# Values estimated by a neural network for real and hypothetical materials

formula; symmetry; case; theory; remark; result
Ga₄SiO₈; C2/m, #12; F interstitial defect (Fᵢ); an ML model of the study of a defect (r2SCAN, against HSE06's band edges); further charges may be stable; mid-gap defect formation energy in the most favourable chemical-potential limit 1.78 eV
Zn₅TeO₄; I4̄, #82; neutral vacant Zn site (VZn), under zinc-rich conditions; ML-r2SCAN+rVV10; -; E_form 3.46 eV
amorphous K-Ba-Si-O (cation ratio K:Ba:Si = 78:16:6); -; -; ML-r2SCAN+rVV10; a learned potential made the glass; volumetric mass density 3.60 g/cm3
Zn₂In₂S₅; P6̄, #174; (134̄0) surface; ML-r²SCAN; -; ionization potential 6.09 eV
FeAsS; P21/c; -; ML-r²SCAN; without LO-TO splitting; highest optical phonon frequency at Γ 448 cm⁻¹
Sc₅B₆; Cmmm, #65; (010) surface; ML-r²SCAN; -; work function 3.32 eV
amorphous Co-Y-N (7 at.% Y and 3 at.% N, balance Co); -; -; ML-r²SCAN; a learned potential made the glass; energy of formation from the elements 0.05 eV per atom
Li₃VO₃Se; R3c, #161; -; ML-r²SCAN; -; effective mass of a hole (m*_h) 4.8 m₀
monoclinic Bi₂O₃ (010) deposited on tetragonal BiOI (001); -; -; ML-r2SCAN+rVV10 with HSE06 band edges; -; valence band offset (Bi₂O₃ relative to BiOI) 1.21 eV
BeAuGaSe3; Cm; (11-1) surface; ML-r2SCAN+rVV10; -; ionization potential 5.68 eV
CuNi on amorphous Al2O3; -; -; ML-r²SCAN; a learned potential made the glass; rigid work of separation 1.27 J/m²
hexagonal AlN (0001)A with a tetragonal Ti₅Si₄ (001) overlayer, fit 3; -; -; ML-r2SCAN+rVV10 with HSE06 band edges; this method failed a lab check; electron Schottky barrier 2.54 eV
Y₄As₂O₄S₅; P1, #1; -; ML-r2SCAN+rVV10; -; estimated band-gap energy 1.56 eV
cubic NaCl (100) with a monoclinic NbSe₃ (001) overlayer; -; -; ML-r2SCAN+rVV10 with HSE06 band edges; this method failed a lab check; electron Schottky barrier 4.04 eV
Ac3Ga10Cu4Ge10; C2/c; -; ML-GGA-PBEsol; -; estimated band-gap energy 0.00 eV
amorphous Bi79B21 oxide; -; -; ML-r2SCAN+rVV10; a learned potential made the glass; volumetric mass density 7.79 g/cm3